Machine-learning estimates

Q: What does ML-DFT-r2SCAN give for ThSb$_2$O$_7$ in C2/m?
A: The estimated least direct gap slope with log volume is -7.95 eV.

Q: What does ML-r²SCAN+U give for Sr2Cu2FeGaO7 in Ima2?
A: The estimated least direct gap slope with log volume is -0.28 eV.

Q: What does ML-DFT-r2SCAN give for LaPr$_7$Nb$_8$O$_{32}$ in C2 (remark: 4f levels left out)?
A: The estimated least direct gap slope with log volume is -0.38 eV.

Task: estimate the ML-DFT-r2SCAN result for HoMoO4Br in C2/m (remark: 4f levels left out).
Answer: estimated least direct gap slope with log volume -0.06 eV

Q: What does ML-r²SCAN+rVV10 give for SrHoLiTe2S in Cmcm (remark: 4f levels left out)?
A: The estimated least direct gap slope with log volume is 2.43 eV.

Q: What does ML-DFT-r2SCAN give for ZnSiP$_2$ in I$\bar{4}$2d?
A: The estimated least direct gap slope with log volume is 2.59 eV.

Q: What does ML-DFT-r2SCAN give for LiBe2CuAs2I3O16 in C2/c?
A: The estimated least direct gap slope with log volume is -0.04 eV.

Task: estimate the ML-r²SCAN+rVV10 result for BiAsSeO$_2$ in P31m.
Answer: estimated least direct gap slope with log volume 1.65 eV

Q: What does ML-r²SCAN+rVV10 give for C$_6$H$_8$SrN$_6$O$_8$ in P$\bar{1}$?
A: The estimated least direct gap slope with log volume is 0.98 eV.

Q: What does ML-DFT-r2SCAN give for Er2HfO5 in C2/c (remark: 4f levels left out)?
A: The estimated least direct gap slope with log volume is -3.11 eV.

Q: What does ML-r²SCAN+rVV10 give for Cs$_2$Cu$_2$Hf$_3$S$_8$ in C2/m?
A: The estimated least direct gap slope with log volume is 1.38 eV.

Task: estimate the ML-DFT-r2SCAN result for RbBaNdScAsO$_3$ in P1 (remark: 4f levels left out).
Answer: estimated least direct gap slope with log volume -0.05 eV

Task: estimate the ML-r²SCAN+U result for AlVO$_4$ in C222$_1$.
Answer: estimated least direct gap slope with log volume -0.71 eV

Task: estimate the ML-r²SCAN+rVV10 result for Mg2ZnP2 in Cmc21.
Answer: estimated least direct gap slope with log volume 0.47 eV

Task: estimate the ML-DFT-r2SCAN result for Rb$_4$K$_2$CuSi$_2$O$_8$ in P4$_2$/mnm.
Answer: estimated least direct gap slope with log volume -0.65 eV

Task: estimate the ML-r²SCAN+rVV10 result for BaMn$_2$Se$_3$ in Pm.
Answer: estimated least direct gap slope with log volume 2.77 eV

Q: What does ML-DFT-r2SCAN give for Be$_3$Fe$_3$Ag$_4$N$_3$O$_5$ in Pnma?
A: The estimated least direct gap slope with log volume is 0.60 eV.

Q: What does ML-DFT-r2SCAN give for YZrTaO$_6$ in P$\bar{3}$1c?
A: The estimated least direct gap slope with log volume is -1.78 eV.

Task: estimate the ML-DFT-r2SCAN result for Ac$_3$Al$_3$BiRhO$_4$ in P2$_1$3.
Answer: estimated least direct gap slope with log volume -1.30 eV

Q: What does ML-DFT-r2SCAN give for BaNa$_2$GeO$_4$ in I222?
A: The estimated least direct gap slope with log volume is -4.63 eV.

Task: estimate the ML-r²SCAN+rVV10 result for C14H20CoN18Te2 in P-1.
Answer: estimated least direct gap slope with log volume 0.19 eV

Task: estimate the ML-DFT-r2SCAN result for BaY$_2$TiO$_6$ in Pc.
Answer: estimated least direct gap slope with log volume -1.78 eV

Q: What does ML-DFT-r2SCAN give for InSb2S4 in Pnma?
A: The estimated least direct gap slope with log volume is 1.28 eV.

Q: What does ML-r²SCAN+rVV10 give for C$_{24}$H$_{20}$F$_6$O$_2$ in P$\bar{1}$?
A: The estimated least direct gap slope with log volume is 0.66 eV.

Task: estimate the ML-r²SCAN+U result for PtCrTaO$_6$ in P4$_2$nm.
Answer: estimated least direct gap slope with log volume -1.41 eV

Task: estimate the ML-r²SCAN+rVV10 result for Ga$_2$Ge$_2$S$_7$ in Imm2.
Answer: estimated least direct gap slope with log volume -0.99 eV

Task: estimate the ML-DFT-r2SCAN result for La2ZnSnO6 in P21/c.
Answer: estimated least direct gap slope with log volume -6.15 eV

Task: estimate the ML-r²SCAN+U result for Ga$_2$N$_2$O$_7$ in C2/m.
Answer: estimated least direct gap slope with log volume -2.32 eV

Q: What does ML-DFT-r2SCAN give for Sr$_{16}$Sn$_7$TeO$_{32}$ in P2/m?
A: The estimated least direct gap slope with log volume is -2.77 eV.

Q: What does ML-r²SCAN+rVV10 give for GeO in Cmcm?
A: The estimated least direct gap slope with log volume is 3.68 eV.

Q: What does ML-r²SCAN+rVV10 give for Si2InS4 in P-1?
A: The estimated least direct gap slope with log volume is 1.90 eV.

Q: What does ML-DFT-r2SCAN give for Dy3NbO7 in Pnma (remark: 4f levels left out)?
A: The estimated least direct gap slope with log volume is 0.69 eV.